Learned estimates of DFT results for materials that may not exist:

ML-r²SCAN+rVV10 gives the interface between CuAu(101) and rutile-type ZnF2(100) (remark: this method failed a lab check) a contact angle θ of 129 deg. ML-r²SCAN+rVV10 predicts that Ca(001) on KMgF3(110) (cubic perovskite structure) (remark: this method failed a lab check) has a contact angle θ of 72 deg.